At the ML-hybrid DFT (HSE06) level, trigonal TeScSe₂ (space group P3m1) shows a predicted bandgap energy of 0.0 eV. At the ML-DFT (r2SCAN) level, Sc and Al on each other's sites in Sc3AlN (space group Pm-3m) (charge: 0) shows a formation energy of a close antisite pair of 5.2 eV. At the ML model of the study of adsorption in HSE06 (starting from r²SCAN's structures) level, the orthorhombic Tb₂Mg₄Fe₃Co₃(130) surface (space group Cmmm) shows a hydrogen adsorption energy calculated with the HSE06 hybrid functional of -0.8 eV. At the ML-DFT (r2SCAN) level, monoclinic Ca₂In₃Ge₂ (space group C2/m) shows a bulk modulus B of 47 GPa. At the ML model of a dielectric-dependent hybrid+SOC level, β-Al₀.₂₅In₀.₅Ga₁.₂₅O₃/β-(AlₓGa₁₋ₓ)₂O₃ (x = 0.75), (001) orientation, at the in-plane lattice constant of β-Al₀.₅In₀.₂₅Ga₁.₂₅O₃ (remark: this method failed a lab check) shows a CBM of β-Al₁.₅Ga₀.₅O₃ relative to β-Al₀.₂₅In₀.₅Ga₁.₂₅O₃ of 1.4 eV. According to ML-r²SCAN+rVV10 with HSE06 band edges, Re (0001) on a Sb₂O₃ (100) substrate has a φBn of 1.2 eV. According to ML-DFT (r2SCAN), tetragonal Al₂SiS (space group I-42d) has a static relative permittivity of 12. According to ML-r²SCAN+rVV10 with HSE06 band edges, a tetragonal W₅Si₃ (100)/cubic MgS (100) Schottky contact (remark: this method failed a lab check) has a φBn of 1.4 eV. According to ML-r²SCAN+rVV10 with HSE06 band edges, the TaN (100)/1L GaTe contact (remark: this method failed a lab check) has a φBn of 0.5 eV. At the ML-r²SCAN and r²SCAN+rVV10 level, B2SF4 (space group C2) shows a static relative permittivity of 3.6. At the ML-r²SCAN+rVV10 level, I41/a SrAu2O4(112) on I-42d CuGaSe2(103) (remark: this method failed a lab check) shows a work of separation W_sep of 2.0 J m-2. At the ML-DFT (r2SCAN) level, monoclinic C₄H₅CoN₉ (space group P2₁/c) shows an electronic dielectric constant of 3.3.